ML-r²SCAN+rVV10, averaged at 300 K predicts that LuGePO6 (P321) has a mean hole effective mass m_h* of 7.6 m_e.
ML-DFT (r2SCAN) gives In3Cr4Al8LuS24 (No. 15) a hole effective mass m_p* of 4.8 m_e.